According to an ML model of a dielectric-dependent hybrid + spin-orbit coupling, the β-AlInxGa1−xO3 (x = 0.5)/β-AlGaO3 heterojunction, strained to β-Al0.75In0.5Ga0.75O3 (−201) (remark: this method failed a lab check) has a valence band discontinuity ΔE_v (positive if higher in β-AlIn0.5Ga0.5O3) of 0.28 eV.

According to an ML model of a dielectric-dependent hybrid + spin-orbit coupling, Y0.5Bi0.5Al0.25In0.75O3/NaSbO3 on SrTiO3(001) (remark: this method failed a lab check) has a valence band discontinuity ΔE_v (positive if higher in Y0.5Bi0.5Al0.25In0.75O3) of 1.75 eV.

At the ML model of a dielectric-dependent hybrid + spin-orbit coupling level, the β-AlInxGa1−xO3 (x = 0.25)/β-Ga2O3 heterojunction, strained to β-Al0.5Ga1.5O3 (010) (remark: this method failed a lab check) shows a valence band discontinuity ΔE_v (positive if higher in β-AlIn0.25Ga0.75O3) of -0.05 eV.

At the ML model of a dielectric-dependent hybrid + spin-orbit coupling level, the BaTixGe1−xO3 (x = 0.5)/NaSbO3 heterojunction, strained to NaTa0.5Nb0.5O3 (001) (remark: this method failed a lab check) shows a valence band discontinuity ΔE_v (positive if higher in BaTi0.5Ge0.5O3) of 0.98 eV.

According to an ML model of a dielectric-dependent hybrid + spin-orbit coupling, the β-Al0.5In0.25Ga1.25O3/β-(AlxGa1−x)2O3 (x = 0.25) heterojunction, strained to β-Ga2O3 (001) (remark: this method failed a lab check) has a valence band discontinuity ΔE_v (positive if higher in β-Al0.5In0.25Ga1.25O3) of 0.04 eV.

According to an ML model of a dielectric-dependent hybrid + spin-orbit coupling, KTaO3/LaSc0.5Lu0.5O3 on KTaO3(001) (remark: this method failed a lab check) has a valence band discontinuity ΔE_v (positive if higher in KTaO3) of -0.44 eV.

At the ML model of a dielectric-dependent hybrid + spin-orbit coupling level, the Sr0.5Pb0.5Sn0.75Ti0.25O3/KTaO3 heterojunction, strained to PrScO3 (001) (remark: this method failed a lab check) shows a valence band discontinuity ΔE_v (positive if higher in Sr0.5Pb0.5Sn0.75Ti0.25O3) of 0.66 eV.

At the ML model of a dielectric-dependent hybrid + spin-orbit coupling level, the PbTiO3/AgNbO3 heterojunction, strained to YInO3 (001) (remark: this method failed a lab check) shows a valence band discontinuity ΔE_v (positive if higher in PbTiO3) of 0.25 eV.

At the ML model of a dielectric-dependent hybrid + spin-orbit coupling level, the LaScO3/CaSnO3 heterojunction, strained to SrTiO3 (001) (remark: this method failed a lab check) shows a valence band discontinuity ΔE_v (positive if higher in LaScO3) of 0.90 eV.

According to an ML model of a dielectric-dependent hybrid + spin-orbit coupling, the β-(AlxGa1−x)2O3 (x = 0.25)/β-AlInO3 heterojunction, strained to β-Al0.75In0.5Ga0.75O3 (010) (remark: this method failed a lab check) has a valence band discontinuity ΔE_v (positive if higher in β-Al0.5Ga1.5O3) of 0.09 eV.

According to an ML model of a dielectric-dependent hybrid + spin-orbit coupling, the BaHfxTi1−xO3 (x = 0.75)/KxAg1−xNbO3 (x = 0.5) heterojunction, strained to GdScO3 (001) (remark: this method failed a lab check) has a valence band discontinuity ΔE_v (positive if higher in BaHf0.75Ti0.25O3) of -0.55 eV.

According to an ML model of a dielectric-dependent hybrid + spin-orbit coupling, the LaYO3/SrSnO3 heterojunction, strained to PrScO3 (001) (remark: this method failed a lab check) has a valence band discontinuity ΔE_v (positive if higher in LaYO3) of 0.68 eV.